Machine-learning estimates, not calculations

## zinc-blende GaSb, Hf(Ga) diffusing via V(Ga) in the -2 charge state
surrogate r2SCAN results
migration barrier: 1.9 eV

## 4H-SiC, Ni on C's site next to interstitial C
ML-HSE06 results
remark: shallow levels aren't counted
energy of the +1/0 transition above the valence band top: 1.44 eV

## HfZrO4 (space group Pc), complex of calcium replacing a hafnium atom and calcium at a zirconium site, an ordered alloy
ML-predicted HSE06 results
remark: shallow levels aren't counted
energy of the 0/-2 transition above the valence band top: 1.26 eV

## cubic GaAs, F at a site normally held by As immediately neighbouring an extra H atom between lattice sites
surrogate HSE06 results
neutral binding energy: 2.13 eV

## hexagonal BN, Ca at a B site paired with Si at a B site
ML-estimated HSE06 results
binding energy (Fermi level at mid-gap): 1.47 eV

## monoclinic HfO2, Mn on Hf's site next to Sr on Hf's site
surrogate HSE06 results
neutral-state association energy: 1.06 eV

## zinc-blende SiGe (space group F-43m), Mg on Si's site next to P on Si's site, an ordered alloy
ML-HSE06 results
binding energy (positive if they attract) (Mg_Si(-2) + P_Si(+1) → Mg_Si–P_Si(-1)): 0.67 eV

## In0.5Ga0.5As, with In and Ga in alternate (001) planes (the real alloy is mostly random), complex of a vacant As site and interstitial N
ML-predicted HSE06 results
remark: shallow levels aren't counted
+1/0 level, VBM-referenced: 0.11 eV

## hafnon (HfSiO4), Sr_Si substitution beside beryllium at a hafnium site
estimated HSE06 results
remark: shallow levels aren't counted
position of the -1/-2 level above the VBM: 1.8 eV

## silicon, Cu interstitial paired with a H atom at an interstitial site
estimated HSE06 results
remark: shallow levels aren't counted
+2/0 ionization level above the VBM: 0.04 eV

## germanium, Al_Ge-K_i pair
ML-predicted HSE06 results
equilibrium binding energy at the valence band's top: 0.41 eV

## zinc-blende AlAs, nearest-neighbor pair of an extra, interstitial Cu atom and a Be atom occupying an Al site
ML-predicted HSE06 results
binding energy (Fermi level at mid-gap): 0.67 eV

## GaP (space group F-43m), migration of interstitial Co, zinc-blende, charge +1
ML-predicted r2SCAN results
long-range migration barrier: 0.66 eV

## wurtzite GaN, complex of a Be_i interstitial and a Ga atom at an interstitial site
estimated HSE06 results
association energy for Be_i(+2) + Ga_i(+1) + e⁻ → Be_i–Ga_i(+2): 0.09 eV

## alpha-quartz SiO2 (space group P3221), complex of As substituting for O and a Sr atom occupying a Si site
ML-HSE06 results
defect-pair binding energy for As_O(0) + Sr_Si(-1) → As_O–Sr_Si(-1): 3.87 eV

## MgO (space group Fm-3m), vacancy-mediated germanium diffusion, rock-salt, on Mg's site, paired with a vacancy of Mg, charge -2
ML-predicted r2SCAN results
hopping barrier for long-range diffusion: 2.21 eV

## cubic BAs, vacancy of B next to interstitial K
ML-estimated HSE06 results
remark: shallow levels aren't counted
+1/0 level, VBM-referenced: 0.07 eV

## litharge-type SnO, Cl on O's site next to Na on Sn's site
ML-HSE06 results
binding energy (positive if they attract) (Fermi level at mid-gap): 0.45 eV

## β-Ga2O3, Cl on the O sublattice in the first coordination shell of the Na interstitial
estimated HSE06 results
E_B (neutral): -0.34 eV

## Si2N2O (space group Cmc21), Ge at a site normally held by Si next to F at a site normally held by O
ML-estimated HSE06 results
Fermi-level-dependent binding energy at mid-gap: 0.42 eV

## baddeleyite (ZrO2), S on O's site next to a vacancy of Zr
ML-predicted HSE06 results
remark: shallow levels aren't counted
energy of the +2/-2 transition below the conduction band bottom: 2.68 eV

## alpha-Al2O3 (space group R-3c), interstitial Cl beside a S_O substitution
surrogate HSE06 results
remark: shallow levels aren't counted
transition level above valence band (+3/+2): 1.38 eV

## tetragonal SrTiO3, single Ti vacancy directly beside the Sn-on-Sr substitution
surrogate HSE06 results
binding energy (positive if they attract) (Fermi level at the conduction band's bottom): 0.24 eV

## rutile GeO2, Fe_Ge substitution beside substitutional arsenic on the germanium sublattice
ML-estimated HSE06 results
remark: shallow levels aren't counted
location of ε(+2/+1) above the valence band edge: 0.36 eV